According to ML-r2SCAN meta-GGA, the (012) facet of Co$_6$AlSi [Pmm2] has a surface energy per unit area of 2.16 J m-2.